Neural-network predictions for possibly hypothetical materials.

ML-HSE06 on a learned potential's paths predicts that diffusion of interstitial Ba in ZnBaSbTe$_4$ in P2$_1$/c, monoclinic (ion charge: 1, path: the easiest) has a migration barrier of 0.50 eV. ML-r2SCAN on a learned potential's paths predicts that diffusion of interstitial Bi in Bi$_2$AuMg$_6$ in P-62m, hexagonal (path: the easiest) has a migration barrier of 0.54 eV. ML-r2SCAN on a learned potential's paths predicts that diffusion of interstitial O in W$_4$Hf$_9$O in P6$_3$/mmc, hexagonal (path: the easiest) has a migration barrier of 2.43 eV. ML-r2SCAN+U on a learned potential's paths predicts that Te migration by the vacancy mechanism in HoCrTeO6 in P-31c (charge: 3, path: the easiest) has a migration barrier of 3.08 eV. ML-r2SCAN on a learned potential's paths predicts that vacancy-mediated Se self-diffusion in VBaSe$_3$S in P1, triclinic (ion charge: -2, path: the easiest) has a migration barrier of 0.57 eV. ML-r2SCAN on a learned potential's paths gives vacancy-mediated Sc self-diffusion in Co$_2$MgSc$_3$ in P4/mmm, tetragonal (path: the easiest) a migration barrier of 0.79 eV. ML-HSE06 on a learned potential's paths gives vacancy-mediated Mg self-diffusion in magnesium orthogermanate (Mg$_2$GeO$_4$) in P4$_1$22, tetragonal (ion charge: 2, path: the easiest) a migration barrier of 0.54 eV. ML-HSE06 on a learned potential's paths gives diffusion of interstitial Te in ZnCoTe$_2$ in P-4m2, tetragonal (path: the easiest) a migration barrier of 0.28 eV. ML-r2SCAN+rVV10 on a learned potential's paths gives diffusion of interstitial Ag in RuZnAg$_2$O$_4$ in P2/m, monoclinic (ion charge: 2, path: the easiest) a migration barrier of 0.13 eV. ML-r2SCAN on a learned potential's paths gives vacancy-mediated Ir self-diffusion in Y$_2$GeIrPt$_3$ in P6/mmm, hexagonal (path: the easiest) a migration barrier of 2.24 eV. ML-HSE06 on a learned potential's paths predicts that Ca migration by the vacancy mechanism in MgCaV2O7 in Pnma (charge: 2, path: the easiest) has a migration barrier of 1.41 eV. ML-r2SCAN+rVV10 on a learned potential's paths predicts that vacancy-mediated S self-diffusion in VSnCuS$_4$ in Imma, orthorhombic (ion charge: -2, path: the easiest) has a migration barrier of 0.87 eV. ML-r2SCAN on a learned potential's paths gives diffusion of interstitial Rb in rubidium tantalate (RbTaO$_3$) in R3c, rhombohedral (ion charge: 1, path: the easiest) a migration barrier of 0.27 eV. ML-r2SCAN on a learned potential's paths gives vacancy-mediated Ti self-diffusion in Ti$_3$C in P4$_2$/mnm, tetragonal (path: the easiest) a migration barrier of 1.40 eV. ML-r2SCAN on a learned potential's paths predicts that vacancy-mediated F self-diffusion in PdK$_2$H$_2$F$_8$ in P2$_1$/c, monoclinic (ion charge: 2, path: the easiest) has a migration barrier of 0.43 eV. ML-HSE06 on a learned potential's paths predicts that diffusion of interstitial Ge in GeSi$_2$As$_3$ in C2/m, monoclinic (ion charge: 3, path: the easiest) has a migration barrier of 0.50 eV.